Machine-learning estimates, not calculations

Within ML-r2SCAN+rVV10, SnO2 (110) on Bi2MgO6 (110) is found to have a work of separation W_sep of 2.7 J m⁻². Within ML-r2SCAN+rVV10, W5Si3 (110) on GaSb (110) (remark: this method failed a lab check: work of separation) is found to have a work of separation W_sep of 2.3 J m⁻². Within ML-r2SCAN+rVV10, PdTe (10-11) on Ca2Ge (001) (remark: this method failed a lab check: work of separation) is found to have a work of separation W_sep of 1.5 J m⁻². V3Sb (100) on SrSe (100) was studied in ML-r2SCAN+rVV10 (remark: this method failed a lab check: work of separation), where its work of separation W_sep equals 1 J m⁻².